Estimated by a model fitted to DFT

According to ML-r2SCAN+rVV10, trigonal PtSe2 (0001) on top of tetragonal CuGaS2 (101) (remark: this method failed a lab check: work of separation) has a work of separation of 0.35 J/m².
At the ML-r2SCAN+rVV10 level, monoclinic CoGe (100) on top of cubic HfPdSn (100) (remark: this method failed a lab check: work of separation) shows a work of separation of 2.73 J/m².
According to ML-r2SCAN+rVV10, cubic RbBr (100) on top of tetragonal FeF2 (110) has a work of separation of 0.4 J/m².
According to ML-r2SCAN+rVV10, cubic HoRh (110) on top of rhombohedral GaF3 (01-12) (remark: this method failed a lab check: work of separation) has a work of separation of 1.93 J/m².
According to ML-r2SCAN+rVV10, cubic GeTe (110) on top of tetragonal ThOTe (001) has a work of separation of 0.39 J/m².
According to ML-r2SCAN+rVV10, monoclinic NbAs2 (001) on top of TiSi2 (001) (Cmcm) has a work of separation of 2.73 J/m².
According to ML-r2SCAN+rVV10, I41/amd Sn(110) on Cmcm NbB(010) has a work of separation of 3.2 J/m².
At the ML-r2SCAN+rVV10 level, cubic SrPd2 (111) on top of cubic ZrC (100) shows a work of separation of 1.89 J/m².
At the ML-r2SCAN+rVV10 level, cubic Ir (111) on top of hexagonal Pt2Ge (10-10) shows a work of separation of 3.75 J/m².
At the ML-r2SCAN+rVV10 level, W (100) (Im-3m) on top of cubic CuCl (110) (remark: this method failed a lab check: work of separation) shows a work of separation of 2.53 J/m².
According to ML-r2SCAN+rVV10, tetragonal Ta2Se (001) on top of cubic ThO2 (111) (remark: this method failed a lab check: work of separation) has a work of separation of 0.44 J/m².
According to ML-r2SCAN+rVV10, cubic ScPtSb (110) on top of cubic Rb3AuO (110) has a work of separation of 1 J/m².
According to ML-r2SCAN+rVV10, cubic ZrN (100) on top of hexagonal Mg (10-10) has a work of separation of 1.43 J/m².
According to ML-r2SCAN+rVV10, monoclinic Ni3Sn4 (100) on top of tetragonal Ba4Sb2O (001) (remark: this method failed a lab check: work of separation) has a work of separation of 1.53 J/m².
According to ML-r2SCAN+rVV10, cubic CoSi (111) on top of cubic Al (111) has a work of separation of 3.58 J/m².
At the ML-r2SCAN+rVV10 level, tetragonal PrOI (001) on top of TiO2 (101) (I41/amd) shows a work of separation of 0.23 J/m².
At the ML-r2SCAN+rVV10 level, trigonal PtTe2 (0001) on top of orthorhombic Co2Si (001) shows a work of separation of 1.63 J/m².
According to ML-r2SCAN+rVV10, orthorhombic Pt3Ge2 (100) on top of cubic PbS (110) (remark: this method failed a lab check: work of separation) has a work of separation of 1.6 J/m².
According to ML-r2SCAN+rVV10, hexagonal Re (0001) on top of trigonal GeO2 (10-11) (remark: this method failed a lab check: work of separation) has a work of separation of 2.76 J/m².
At the ML-r2SCAN+rVV10 level, cubic YZn (110) on top of cubic CdSe (110) (remark: this method failed a lab check: work of separation) shows a work of separation of 1.7 J/m².
According to ML-r2SCAN+rVV10, the NiGe (210) (MnP structure)/Co (0001) interface (remark: this method has passed no lab check, and failed one on pairs that react) has a work of separation of 2.85 J/m².
At the ML-r2SCAN+rVV10 level, monoclinic Ta2Se3 (10-1) on top of cubic Al (110) shows a work of separation of 0.77 J/m².
According to ML-r2SCAN+rVV10, orthorhombic Ga (111) on top of orthorhombic IrSi (101) has a work of separation of 2.41 J/m².
At the ML-r2SCAN+rVV10 level, hexagonal Si3N4 (0001) on top of trigonal MgCl2 (0001) shows a work of separation of 0.25 J/m².
According to ML-r2SCAN+rVV10, R-3m CaGa2As2(10-14) on Pnma InSbS3(001) has a work of separation of 0.86 J/m².
At the ML-r2SCAN+rVV10 level, I4/mcm Mo5Si3(100) on Fm-3m LuN(100) (remark: this method failed a lab check: work of separation) shows a work of separation of 2.45 J/m².
At the ML-r2SCAN+rVV10 level, Li(110) on LiF(001) (rock salt structure) (remark: this method failed a lab check: a work of adhesion's change between two substrates) shows a work of separation of 0.37 J/m².
At the ML-r2SCAN+rVV10 level, orthorhombic RuAl2 (101) on top of orthorhombic SrSi6N8 (010) shows a work of separation of 2.39 J/m².
According to ML-r2SCAN+rVV10, cubic TiRu (110) on top of cubic V (110) has a work of separation of 6.03 J/m².
According to ML-r2SCAN+rVV10, F-43m CuI(100) on Cmc21 Sr2Nb2O7(010) has a work of separation of 0.42 J/m².
According to ML-r2SCAN+rVV10, rhombohedral Ba2NF (10-14) on top of orthorhombic SrHfO3 (101) has a work of separation of 2.55 J/m².
According to ML-r2SCAN+rVV10, cubic CuS2 (110) on top of tetragonal LaCuOS (001) (remark: this method failed a lab check: work of separation) has a work of separation of 1.15 J/m².